Output of a DFT surrogate for possibly hypothetical materials (not first-principles results)

Within ML-DFT-r2SCAN, Rh2Sb on c-BN(001) is found to have an interfacial energy of 4.66 J/m².
K2AgSrCl5 (Cmc21) was studied in ML-DFT-HSE06, where its estimated band-gap energy equals 4.50 eV.
double-layer ThTe2Br2 was studied in ML-r2SCAN+rVV10 (remark: this method failed a lab check), where its energy per unit area required to separate the layers equals 0.229 J/m².
P-3m1 CaO2H2 (0001)/P-4m2 AlInAs2 (112) [zincblende (110)] was studied in ML-r2SCAN+rVV10 with HSE06 band edges, where its VBO (CaO2H2 − AlInAs2) equals -1.17 eV.
Within ML-r2SCAN with HSE06's shift, amorphous La52N48 oxide (remark: a learned potential made the glass; this method failed a lab check) is found to have an estimated Tauc band gap of 4.34 eV.
CdSnAsP (I2_12_12_1) was studied in ML-r2SCAN and r2SCAN+rVV10, where its electronic dielectric constant equals 12.5.
Rh (001) on top of B-type pentoxide-structured Ta2O5 (100) was studied in ML-r2SCAN+rVV10 with HSE06 band edges, where its n-type SBH equals 1.36 eV.
Within an ML model of the study of a defect (r2SCAN, against HSE06's band edges), Mn on Sc's site in AgSc7B24O48 (P1) (remark: further charges may be stable) is found to have a formation energy of the defect with the Fermi level at mid-gap, under growth conditions that favour it of 0.51 eV.
Within ML-r2SCAN with HSE06 band edges, the point defect Cl_S in Ag2BeGeS4 (I-4) (remark: further charges may be stable) is found to have an E(+/0) - E_VBM of 1.69 eV.
Within ML-DFT-r2SCAN, non-crystalline Ga2O3–TiO2 (65.3 mol% Ga2O3, 34.7 mol% TiO2) (remark: a learned potential made the glass) is found to have a low-frequency dielectric constant of 13.6.
Within ML-DFT-r2SCAN, non-crystalline Co37Nb11Hf10Si42 (at.%) (remark: a learned potential made the glass; the modulus is about 15% above a fully relaxed glass's) is found to have a Young's modulus of 187 GPa.
tantalum oxide phosphate (Cmcm) was studied in ML-r2SCAN and HSE06, where its static relative permittivity equals 15.2.